At the ML-r2SCAN+rVV10 level, orthorhombic SSe$_{2}$Y$_{2}$ in Immm (temperature: 300 K) shows a lattice heat conductivity of 8.4 W/m-K.
At the ML-r2SCAN+rVV10 level, orthorhombic Mg$_{2}$O$_{3}$SSr$_{2}$ in Cmm2 (temperature: 300 K) shows a lattice heat conductivity of 4.8 W/m-K.
According to ML-r2SCAN+U+rVV10, TiV4Ag2O13 in Pmmn (at 300 K) has a lattice heat conductivity of 1.50 W/m-K.
According to ML-r2SCAN+U, triclinic As$_{2}$Cr$_{7}$O$_{20}$Sb$_{2}$Si in P-1 (temperature: 300 K) has a lattice heat conductivity of 5.8 W/m-K.
According to ML-r2SCAN+U, rhombohedral Fe$_{3}$O$_{8}$RhZn$_{2}$ in R-3m (temperature: 300 K) has a lattice heat conductivity of 21.4 W/m-K.
At the ML-r2SCAN meta-GGA level, orthorhombic ErS$_{2}$ScSe in Pnma (temperature: 300 K) shows a lattice heat conductivity of 2.01 W/m-K.
At the ML-r2SCAN meta-GGA level, orthorhombic Se$_{2}$TeY$_{2}$ in Cmcm (temperature: 300 K) shows a lattice heat conductivity of 2.29 W/m-K.
At the ML-r2SCAN meta-GGA level, orthorhombic EuNaO$_{4}$Si in Pnma (temperature: 300 K) shows a lattice heat conductivity of 4.1 W/m-K.
At the ML-r2SCAN meta-GGA level, rhombohedral Ba$_{3}$GaO$_{6}$Rh in R3m (temperature: 300 K) shows a lattice heat conductivity of 2.73 W/m-K.
At the ML-r2SCAN meta-GGA level, tetragonal BaO$_{12}$Sr$_{3}$Tc$_{2}$Ti$_{2}$ in P4/mmm (temperature: 300 K) shows a lattice heat conductivity of 6.0 W/m-K.
According to ML-r2SCAN+U, Ba4FeRuO8 in Cmmm (at 300 K) has a lattice heat conductivity of 5.0 W/m-K.
According to ML-r2SCAN+rVV10, trigonal Bi$_{4}$C$_{2}$F$_{10}$HgSi in P-3m1 (temperature: 300 K) has a lattice heat conductivity of 1.14 W/m-K.
According to ML-r2SCAN+rVV10, monoclinic Al$_{6}$BiCsS$_{11}$ in P2$_{1}$ (temperature: 300 K) has a lattice heat conductivity of 0.92 W/m-K.
According to ML-r2SCAN+rVV10, InFeS3 in P-31m (at 300 K) has a lattice heat conductivity of 4.3 W/m-K.
According to ML-r2SCAN meta-GGA, monoclinic AlO$_{8}$RbW$_{2}$ in C2/c (temperature: 300 K) has a lattice heat conductivity of 1.23 W/m-K.
At the ML-r2SCAN meta-GGA level, monoclinic B$_{5}$Bi$_{10}$Cd$_{3}$O$_{30}$Yb$_{3}$ in P2$_{1}$ (temperature: 300 K) shows a lattice heat conductivity of 1.10 W/m-K.
According to ML-r2SCAN meta-GGA, cubic Ba$_{2}$GdO$_{6}$Os in Fm-3m (temperature: 300 K) has a lattice heat conductivity of 4.9 W/m-K.
At the ML-r2SCAN meta-GGA level, monoclinic HgNd$_{2}$O$_{4}$ in C2/m (temperature: 300 K) shows a lattice heat conductivity of 6.1 W/m-K.
According to ML-r2SCAN meta-GGA, orthorhombic GePoSe in Pca2$_{1}$ (temperature: 300 K) has a lattice heat conductivity of 1.41 W/m-K.
According to ML-r2SCAN meta-GGA, cubic ordered In$_{0.875}$Al$_{0.125}$P in F-43m (temperature: 300 K) has a lattice heat conductivity of 36 W/m-K.
At the ML-r2SCAN+rVV10 level, monoclinic F$_{2}$NiS$_{6}$ in C2/m (temperature: 300 K) shows a lattice heat conductivity of 1.77 W/m-K.
At the ML-r2SCAN+rVV10 level, InSI in R3m (at 300 K) shows a lattice heat conductivity of 2.28 W/m-K.
At the ML-r2SCAN+rVV10 level, orthorhombic Au$_{2}$O$_{7}$W$_{2}$ in Pba2 (temperature: 300 K) shows a lattice heat conductivity of 2.64 W/m-K.
According to ML-r2SCAN+rVV10, monoclinic Cl$_{9}$Ga$_{2}$Y in C2/m (temperature: 300 K) has a lattice heat conductivity of 0.49 W/m-K.
At the ML-r2SCAN meta-GGA level, orthorhombic Al$_{5}$IMg$_{8}$N$_{10}$ in Imma (temperature: 300 K) shows a lattice heat conductivity of 12.5 W/m-K.
According to ML-r2SCAN+U, monoclinic MoNbO$_{3}$ in C2/c (temperature: 300 K) has a lattice heat conductivity of 16.8 W/m-K.
At the ML-r2SCAN meta-GGA level, cubic Bi$_{4}$Cu$_{3}$Sm$_{3}$ in I-43d (temperature: 300 K) shows a lattice heat conductivity of 2.13 W/m-K.
According to ML-r2SCAN+rVV10, monoclinic S$_{5}$Sr$_{6}$Te in C2/m (temperature: 300 K) has a lattice heat conductivity of 5.3 W/m-K.
According to ML-r2SCAN+rVV10, hexagonal CaSe in P6$_{3}$mc (temperature: 300 K) has a lattice heat conductivity of 7.7 W/m-K.
At the ML-r2SCAN meta-GGA level, orthorhombic Bi$_{12}$Gd$_{5}$O$_{48}$Y$_{15}$ in Cmcm (temperature: 300 K) shows a lattice heat conductivity of 2.78 W/m-K.
At the ML-r2SCAN meta-GGA level, monoclinic N$_{3}$PSr$_{2}$ in C2/c (temperature: 300 K) shows a lattice heat conductivity of 3.48 W/m-K.
According to ML-r2SCAN meta-GGA, Ca2Mn2CdGa5O13 in Pmn21 (at 300 K) has a lattice heat conductivity of 3.37 W/m-K.